# Properties predicted by machine learning for known or invented materials

amorphous SiO2/HfO2 with a mixed-oxide dipole layer (50% Gd, 50% W) was studied in ML-r²SCAN (remark: a learned potential made the glass; this method failed a lab check; the HfO2 is largely crystalline), where its threshold voltage shift equals -0.251 V.
amorphous SiO2/HfO2 with a mixed-oxide dipole layer (50% Lu, 50% Zr) was studied in ML-r²SCAN (remark: a learned potential made the glass; this method failed a lab check; the HfO2 is largely crystalline), where its threshold voltage shift equals -0.143 V.
amorphous SiO2/HfO2 with a mixed-oxide dipole layer (75% Ti, 25% Hg) was studied in ML-r²SCAN (remark: a learned potential made the glass; this method failed a lab check; the HfO2 is largely crystalline), where its threshold voltage shift equals -0.425 V.
Within ML-r²SCAN, amorphous SiO2/HfO2 with a mixed-oxide dipole layer (50% Dy, 50% Ge) (remark: a learned potential made the glass; this method failed a lab check; the HfO2 is largely crystalline) is found to have a threshold voltage shift of -0.199 V.